ML estimates for materials that may not exist.

We ran ML-r2SCAN+rVV10 on the (0 1 0) facet of ZnCdSi₄Te₆Se₄ [Cc] and found that its E_surf is 0.45 J m-2.

When the (1 0 0) facet of Cs₂W₃Te₄O₁₈ [P1̄] is calculated with an ML model of the study of adsorption in HSE06+D4 (starting from r2SCAN's structures), the ΔE_S* (HSE06+D4) is 1.12 eV.

When Mg₄NiPb [Immm] is calculated with ML-DFT-r2SCAN, the enthalpy of formation is -0.08 eV per atom.

We ran ML-r2SCAN with HSE06 band edges on a vanadium-on-Zn substitution in SrZn(BO₃)Cl [P6̄] (under the most favorable growth conditions for the defect) (remark: further charges may be stable) and found that its defect formation energy E^f for a mid-gap Fermi level is 0.83 eV.

When C₅H₁₃N₃O₃ [P1̄] is calculated with ML-DFT-r2SCAN, the predicted bandgap energy is 4.70 eV.

When SnNb/a-Al₂O₃, interfacial oxygen 7 nm⁻² is calculated with ML-DFT-r2SCAN (remark: a learned potential made the glass; this method failed a lab check), the effective metal work function is 4.92 eV.

We ran ML-DFT-HSE06 on amorphous Mg68S32 oxide (remark: a learned potential made the glass) and found that its predicted E_gap (incl. tail states) is 5.28 eV.

When Mn₃Sr/a-Al₂O₃ is calculated with ML-DFT-r2SCAN (remark: a learned potential made the glass), the work of separation with slabs frozen at the interface geometry is 1.99 J m-2.

We ran ML-r2SCAN+U on RaNiO2 [Cmcm] (remark: without LO-TO splitting) and found that its highest Γ-point phonon frequency is 591 cm^-1.

We ran ML-DFT-HSE06 on the (1 1 1̄) facet of ZrSi₂O₆ [C2/c] (from the bulk band edges) and found that its E_vac − E_VBM is 9.58 eV.

When an I4₁/a ZrGeO₄(001)/P6₃/mmc MoTe₂(0001) heterostructure is calculated with ML-r2SCAN+rVV10 with HSE06 band edges, the valence band offset of ZrGeO₄ with respect to MoTe₂ is -3.61 eV.

We ran ML-HSE06 + spin-orbit coupling on In0.25Ga0.75As0.0625Sb0.9375/GaAs0.25Sb0.75 on In0.125Al0.875As(001) (remark: this method failed a lab check) and found that its conduction band offset of GaAs₀.₂₅Sb₀.₇₅ with respect to In₀.₂₅Ga₀.₇₅As₀.₀₆₂₅Sb₀.₉₃₇₅ is 0.15 eV.

When BaSrC₃ [P1̄] (temperature: 300) is calculated with ML-DFT-r2SCAN, the average LTC at room temperature excluding isotope scattering, from r2SCAN Boltzmann transport calculations is 2.61 W m-1 K-1.

We ran ML-DFT-r2SCAN on ZnGa2As2S [Cmc21] (temperature: 300) and found that its average LTC at room temperature excluding isotope scattering, from r2SCAN Boltzmann transport calculations is 18.7 W m-1 K-1.

We ran ML-r2SCAN+rVV10 on P6₃/mmc Ti(0001) grown on Pnma LaGaO₃(110) (remark: this method failed a lab check) and found that its interfacial work of separation is 3.34 J m-2.

When SrZnGa₃ [I4mm] is calculated with ML-r2SCAN+rVV10, the bulk modulus B_0 is 62 GPa.

When interstitial Rh (Rhᵢ) diffusion in Sc₉Cu₁₂Rh [Pmn2₁] (path: the easiest) is calculated with ML-r2SCAN on a learned potential's paths, the diffusion energy barrier is 0.77 eV.

When a-(SrO)₀.₉₀₇(La₂O₃)₀.₀₇₁(Al₂O₃)₀.₀₂₂ is calculated with ML-r2SCAN+rVV10 (remark: a learned potential made the glass), the energy of formation ΔE_f is -3.02 eV per atom.

We ran ML-r2SCAN with HSE06 band edges on a Hf₂Cu/4H-SiC(0001) Schottky contact (remark: this method failed a lab check) and found that its n-type SBH is 1.18 eV.

We ran ML-r2SCAN+U on KCa₃Ag₆Au₂O₁₆ [C2/c] and found that its enthalpy of formation is -0.94 eV per atom.

When AlGeP [P3m1] is calculated with ML-DFT-r2SCAN, the bulk modulus B_0 is 82 GPa.

We ran ML-DFT-r2SCAN on the (1 0 0) facet of ZrSi [Pnma] and found that its E_surf is 2.29 J m-2.

When As on Se's site in FrK3Se2 [Pmc21] (in the growth that favours it most) is calculated with ML-r2SCAN+rVV10 with HSE06 band edges (remark: further charges may be stable), the defect formation energy E^f for a mid-gap Fermi level is 0.73 eV.

We ran ML-DFT-r2SCAN on a neutral Pt-site vacancy (V_Pt) in BaPt₂Al₂ [I4/mmm] (Pt-rich limit) and found that its E_f is 2.40 eV.

We ran ML-r2SCAN+rVV10 on 2L-Nb₂SiSe₄ (remark: this method failed a lab check) and found that its work of adhesion is 0.331 J m-2.

When Sn vacancy in Sn2S3 [P21/m] (in the growth that favours it most) is calculated with ML-r2SCAN+rVV10 with HSE06 band edges (remark: further charges may be stable), the defect formation energy E^f for a mid-gap Fermi level is 0.83 eV.

We ran ML-DFT-HSE06 on La₄CoAl₃O₁₂ [P3₁21] and found that its predicted bandgap energy is 4.03 eV.

We ran ML-r2SCAN+rVV10 on a-Si₀.₇₃Ba₀.₁₇Al₀.₁O₁.₀₄₃N₀.₄₉₁ (remark: a learned potential made the glass) and found that its Young's modulus (Y) is 93 GPa.

We ran ML-DFT-r2SCAN on SePtSb₂ [P3̄m1] and found that its ħω_p is 5.30 eV.

We ran an ML model of the study of a defect (r2SCAN, against HSE06's band edges) on H in an interstitial position (Hᵢ) in NaTaO₃ [Pnma] (remark: further charges may be stable) and found that its E_f(defect) at E_F = (E_V + E_C)/2 for the most favorable chemical potentials is -0.11 eV.

We ran ML-r2SCAN with HSE06 band edges on a Cs interstitial (Csᵢ) in Cs₂ThO₃ [P3m1] (under the most favorable growth conditions for the defect) (remark: further charges may be stable) and found that its defect formation energy E^f for a mid-gap Fermi level is 1.72 eV.

We ran an ML model of a dielectric-dependent hybrid + spin-orbit coupling on the Sr₀.₅Pb₀.₅Sn₀.₇₅Ti₀.₂₅O₃–SrHfO₃ heterointerface, (001) orientation, at the in-plane lattice constant of PbSnO₃ (remark: this method failed a lab check) and found that its valence band offset of Sr₀.₅Pb₀.₅Sn₀.₇₅Ti₀.₂₅O₃ with respect to SrHfO₃ is 1.04 eV.